# ML estimates for real and hypothetical materials (not simulated directly)

When CEr₃Se₂ in P3̄m1, no. 164 is calculated with ML-r2SCAN meta-GGA, the interband ε2 (2 eV) is 3.74. When Ag₈Sr₂Zn in C2/m, no. 12 is calculated with ML-r2SCAN meta-GGA, the plasmonic quality −ε1/ε2 at 633 nm is 1.63.